ML estimates (not simulated directly):

At the ML-r2SCAN+rVV10 level, the (100) surface of Sr2Rh2As2N (C2/m) shows a surface energy of 1.04 J/m². According to ML-r2SCAN, quasi-harmonic to first order, beta-Lu2Si2O7 has a direction-averaged linear expansion coefficient α_L(300 K) computed with the r2SCAN functional of 1.7 10⁻⁶/K. At the ML-r²SCAN level, orthorhombic BiZn2O2(PO4) (No. 62) shows a static ε_r of 14.9. At the ML-HSE06+SOC level, InP/In0.9375Al0.0625As on InP(110) (remark: this method failed a lab check) shows a conduction band offset E_c(In0.9375Al0.0625As) − E_c(InP) of -0.31 eV. According to ML-HSE06, O_P in tetragonal ordered Ga0.75Al0.25P (No. 121) (remark: further charges may be stable) has an E(0/−1) - E_VBM of 1.61 eV. At the ML-r2SCAN+rVV10 level, cubic K2PoBr6 (No. 225) shows a modulus of elasticity in shear of 8.2 GPa. At the ML-r2SCAN+rVV10 level, the (001) face of tetragonal NbSi2 (No. 111) shows a work function Φ of 4.11 eV. At the ML-PBEsol level, orthorhombic ZrCoZn2 (No. 63) shows a ρ(300 K) of 54 μΩ-cm. According to ML-r2SCAN+D3, a-Ga–Si–Te–Se (34 at.% Ga, 24 at.% Si, 36 at.% Te and 6 at.% Se) (remark: a learned potential made the glass) has a formation energy of -0.22 eV atom⁻¹. According to ML-HSE06+SOC, the Hg0.1875Cd0.8125Se0.875Te0.125/GaSb0.8125As0.1875 heterojunction, strained to GaSb (110) (remark: this method failed a lab check) has a valence band offset E_v(Hg0.1875Cd0.8125Se0.875Te0.125) − E_v(GaAs0.1875Sb0.8125) of -1.04 eV. At the ML-r2SCAN+rVV10 level, amorphous Al41B40Si12Mg7 oxynitride with 47% N (remark: a learned potential made the glass) shows a volumetric mass density of 2.68 g/cc. At the ML-r2SCAN+rVV10 with HSE06 band edges level, P-3m1 Ta2C(10-10) on Pnnm FeP2(010) (remark: this method failed a lab check) shows an electron injection barrier of 0.36 eV.